Q: What does ML-r2SCAN+rVV10 give for a film of cubic GaP(110) on hexagonal Tm(0001)?
A: The smallest cross-interface atomic separation is 2.64 Å.

Q: What does ML-r2SCAN+rVV10 give for a film of cubic NaF(100) on orthorhombic Si2CN4(100)?
A: The smallest cross-interface atomic separation is 1.67 Å.

Task: estimate the ML-r2SCAN+rVV10 result for a film of fcc Cu(111) on cubic PbTe(110), lattice match 2.
Answer: smallest cross-interface atomic separation 2.61 Å

Q: What does ML-r2SCAN+rVV10 give for a film of anti-K2NiF4-type Ca4P2O(001) on tetragonal CuInS2(101)?
A: The smallest cross-interface atomic separation is 2.35 Å.

Q: What does ML-r2SCAN+rVV10 give for a film of face-centered cubic Pt(111) on rhombohedral NaYS2(0001), lattice match 2?
A: The smallest cross-interface atomic separation is 2.81 Å.

Task: estimate the ML-r2SCAN+rVV10 result for a film of trigonal Te(10-10) on hexagonal AgCoO2(0001).
Answer: smallest cross-interface atomic separation 2.47 Å

Q: What does ML-r2SCAN+rVV10 give for a film of orthorhombic Pb2OClF(001) on rhombohedral Al2O3(0001)?
A: The smallest cross-interface atomic separation is 1.86 Å.

Q: What does ML-r2SCAN+rVV10 give for Pnma BaCu2S2(001) on P21/c GeS2(001)?
A: The smallest cross-interface atomic separation is 2.21 Å.

Task: estimate the ML-r2SCAN+rVV10 result for a film of cubic C(100) on high-temperature hexagonal BaAl2O4(0001).
Answer: smallest cross-interface atomic separation 1.45 Å

Q: What does ML-r2SCAN+rVV10 give for a film of cubic TiIr3(110) on cubic TaN(100)?
A: The smallest cross-interface atomic separation is 2.21 Å.

Task: estimate the ML-r2SCAN+rVV10 result for Pmn21 Ag3PSe4(010) on F-43m AlAs(110).
Answer: smallest cross-interface atomic separation 2.43 Å

Task: estimate the ML-r2SCAN+rVV10 result for a film of B1 MgO(100) on t-ZrO2(001), lattice match 3.
Answer: smallest cross-interface atomic separation 2.04 Å